Output of a DFT surrogate for materials that may not exist:

ML-r2SCAN predicts that Ag$_2$IrSc$_3$ (Cmmm) has a colour CIELAB (L*) of 70.
ML-r2SCAN gives Ge$_5$La$_3$Mg$_{10}$Rh$_{20}$Y$_2$ (Pca2$_1$) a colour CIELAB (L*) of 78.
ML-r2SCAN gives Sc4Co2Ni (I-42d) a colour CIELAB (L*) of 79.
ML-r2SCAN gives Nb$_2$Rh$_9$Zn (P4/mmm) a colour CIELAB (L*) of 85.
ML-r2SCAN predicts that Ca3Ti3Al6Cu8Ni16Pt8 (P-42m) has a colour CIELAB (L*) of 81.
ML-r2SCAN predicts that Ca$_5$In$_4$ (C2/m) has a colour CIELAB (L*) of 81.
ML-r2SCAN gives SrPd9Al2 (I41/amd) a colour CIELAB (L*) of 80.
ML-r2SCAN predicts that IrNi$_{15}$Si$_4$ (P4/mmm) has a colour CIELAB (L*) of 85.
ML-r2SCAN predicts that FeLa$_3$Sn (Pm$\bar{3}$m) has a colour CIELAB (L*) of 76.
ML-r2SCAN gives HfY (P213) a colour CIELAB (L*) of 79.
ML-r2SCAN+rVV10 gives HNPu (P4/nmm) a colour CIELAB (L*) of 58.
ML-r2SCAN predicts that Al$_3$ReSiZnZr$_4$ (Cmmm) has a colour CIELAB (L*) of 77.